* amorphous Te49Pb41La10 oxide: ML-r²SCAN with HSE06's shift (remark: a learned potential made the glass; this method failed a lab check) estimated Tauc gap 3.43 eV
* Na2LaBiSe4 (P2): ML-DFT-HSE06 clamped-ion dielectric permittivity ε(∞) 7.13